Learned estimates of DFT results for known or invented materials

With ML-r2SCANh, we obtain for LiGaAl2As2Se2 [P-4m2, #115] a static permittivity of 8.9.
With ML-r²SCAN, we obtain for Ba3Cu2PdF14 [P-1] a hole mass of 22.7 m_e.
Calculations on a neutral oxygen vacancy in Sr2FeTaO6 [P21/c, #14] (O-rich) with ML-r²SCAN yield a defect formation energy of 5.09 eV.
Calculations on R-3m LiRhO2(10-14) on P21/c HfO2(11-1) with ML-r2SCAN+rVV10 (remark: this method failed a lab check) yield a work of separation of 2.01 J/m².
Calculations on non-crystalline B0.45N0.26H0.29 (2.530 g/cm3) with ML-r²SCAN (remark: a learned potential made the glass) yield a static dielectric constant of 8.5.
Calculations on the (001) surface of TlBeCrS3 [Cmcm] with ML-r2SCAN+rVV10 yield a surface energy of 0.44 J/m2.
Calculations on CaTiNb2O8 [Cm, #8] with ML-r²SCAN yield a bulk modulus of 142 GPa.
Calculations on a nitrogen-for-sulfur substitution in copper magnesium tin sulfide [I-42m, #121] with ML-DD-RSH-CAM (remark: further charges may be stable) yield a transition level above valence band (0/-1) of 1.52 eV.
Calculations on a tellurium-for-phosphorus substitution in Sr3Zn2P4 [C2/m, #12] (in the growth that favours it most) with ML-r2SCAN+rVV10 with HSE06 band edges (remark: further charges may be stable) yield a formation energy with Fermi level in mid gap of 1.58 eV.
Calculations on SrHf4N6 [C2, #5] with ML-r²SCAN yield a shear modulus of 93 GPa.
With ML-r2SCAN+rVV10 and PBEsol+U, we obtain for AlInPt2S8 [P-1, #2] an electronic permittivity of 11.9.
Calculations on orthorhombic Ba5Sb4(100) on an orthorhombic BaSiO3(001) substrate with ML-r2SCAN+rVV10 with HSE06 band edges yield a valence offset (film less substrate) of 3.74 eV.
Calculations on Ba on CdSe(000-1) with ML-r²SCAN yield an interface energy of -4.20 J/m².
With ML-r²SCAN, we obtain for BaRh3Sb [Imma, #74] a plasma frequency of 2.47 eV.
Calculations on a single hafnium impurity atom in bcc niobium with ML-r²SCAN yield a heat of solution from its element of 0.28 eV.
With ML-r²SCAN, we obtain for Nd4Hf3ZrSe8N4 [C2/c, #15] an electronic permittivity by r2SCAN of 8.7.